Predictions of a model fitted to DFT for real and hypothetical materials (not calculations):

formula & theory & remark & ε(0) \\
\hline
amorphous Se-As-Ga-Si (21 at.% As, 19 at.% Ga and 12 at.% Si, balance Se) & ML-r2SCAN meta-GGA & a learned potential made the glass & 11 \\
amorphous tin indium zirconium oxide (In/(Sn+In+Zr) = 0.29, Zr/(Sn+In+Zr) = 0.11) & ML-r2SCAN meta-GGA & a learned potential made the glass & 16 \\
amorphous Nb64La36 oxide & ML-r2SCAN meta-GGA & a learned potential made the glass & 23 \\
amorphous La–Hf–Zr–O–N (20.8 at.% La, 11.3 at.% Hf, 9.6 at.% Zr, 29.2 at.% O and 29.2 at.% N) & ML-r2SCAN meta-GGA & a learned potential made the glass & 26 \\